Estimates, from a fitted model

# ML-estimated phononic thermal conductivity [W/(m K)]; ML-estimated thermal conductivity λ [W/(m K)]
NiGeIr2 = 3.8 9.3
CeOs4Si12 = 6.5 6.6
EuMn4Sb12 = 1.3 1.92
GePtS = 18 9.8
VPFe = 19 11.9
GaSiTe3 = 1.5 1.06
Zr0.243Ta0.567CoSb = 3.2 3.09
Y0.085Nb0.765RhSb = 3.1 3.40
lithium metathiogermanate (Cc, No. 9) = 4.2 4.48
La3SnBiTe7 = 0.60 0.55
RuGe0.15Sb2Te0.85 = 1.3 2.04
Ta11Ni2O8 = 10 9.1
CuAs2 = 2.3 12.7
Ca5Zn2Ge6 = 2.4 6.9
PrTeBr (P4/nmm, No. 129) = 1.4 1.01
Se4Pd3Ge (R32, No. 155) = 1.9 3.79
Rb5HfAs3 = 0.61 0.77
TiNiIn = 6.4 5.5
Ge0.95Se0.98S0.02 = 1.8 1.68
LiMnP = 5.6 7.1
Sr5Ga2Sb6 = 1.0 1.09
Cs0.8Tl0.2InSe2 = 0.51 0.399
Sr6CaZn5Sb2As6 = 1.5 1.29
ZnBi4O7 = 1.1 1.22
La4SiBi2 (I-43d, No. 220) = 1.4 0.84
H17Bi17S2 = 1.2 6.9
Ca3GaSb3 = 1.3 1.48
SrMg2As2 = 5.8 5.8
NiSn6Bi = 1.3 17.3
Ru0.94Ni0.06PdSb6 = 1.4 2.60